These calculated values have been blurred a little, so none is exact

[approximate HSE06] silicon, complex of a N_Si substitution and a Ni interstitial: binding energy with the Fermi level at the valence band's top = 0.17 eV
[approximate HSE06] bixbyite In2O3, vacant oxygen site (remark: at or just beyond a band edge in HSE06): energy of the +1/0 transition below the conduction band bottom = 0.46 eV
[approximate HSE06] monoclinic HfO2, Ca on Hf's site next to Ti on Hf's site (remark: the host may rearrange around Ca_Hf–Ti_Hf(+1); the host may rearrange around Ca_Hf–Ti_Hf(0)): +1/0 transition level relative to the CBM (downward) = 5.26 eV
[approximate HSE06] α-Al2O3, nearest-neighbour pair of C on the Al sublattice and the La-on-Al substitution (remark: C_Al–La_Al(-5) can rearrange into a lower defect; C_Al–La_Al(-5) has rearranged away from the named sites; the host may rearrange around C_Al–La_Al(-5); C_Al–La_Al(-5) may not be converged; the host may rearrange around C_Al(-3)): binding energy for C_Al(-3) + La_Al(0) + 2 e⁻ → C_Al–La_Al(-5) = 3.72 eV
[approximate r2SCAN] ZrO2, La on the Zr site paired with a Zr vacancy [-5], tetragonal (remark: r2SCAN's barrier changed by -3.96 eV from the smaller supercell to the larger, so it may not be converged in the cell's size; With this defect the whole of the smaller supercell can distort from the tetragonal structure, and fall in r2SCAN by 1.0 eV; The lowest form's or the saddle's largest moves, in the smaller cell and then in HSE06, add up to over 0.8 Å, so HSE06's value is less sure): energy barrier for diffusion (excluding formation) (in all three dimensions) = 3.13 eV
[approximate HSE06] cubic BN, Si on the B site beside Mg in place of one B atom: thermodynamic charge transition level (+1/0) from the valence band = 0.11 eV
[approximate HSE06] β-Si3N4, Al_Si-O_i pair: binding energy (positive if they attract) (between neutral defects) = 0.03 eV
[approximate r2SCAN] Ga2O3, Cu_i in the +1 charge state, β-phase: migration enthalpy (along [0 1 0]) = 0.09 eV
[approximate r2SCAN] MgO, Ca on Mg moving with a neighbouring V_Mg in charge state -2, rock-salt: long-range migration barrier (in all three dimensions) = 2.29 eV
[approximate HSE06] zinc-blende ZnSe, vacancy on the Zn sublattice with a vacant Zn site as its nearest neighbour (remark: v_Zn–v_Zn(0) can rearrange into a lower defect; the host may rearrange around v_Zn–v_Zn(0); v_Zn–v_Zn can rearrange into a lower defect): energy released by the reaction v_Zn(0) + v_Zn(0) → v_Zn–v_Zn(0) = 1.48 eV
[approximate HSE06] quartz (SiO2) (P3221), complex of an empty O lattice site and the Si vacancy at nearest-neighbour separation (remark: a lower state of v_O–v_Si(+2) may be missing; v_O–v_Si(+2) may not be converged): transition level below conduction band (+2/0) = 5.53 eV
[approximate HSE06] wurtzite GaN, substitutional Mg on the Ga site as a nearest neighbour of the V_Ga defect (remark: Mg_Ga–v_Ga can rearrange into a lower defect): binding energy (positive if they attract) (Mg_Ga(-1) + v_Ga(-2) → Mg_Ga–v_Ga(-3)) = -0.34 eV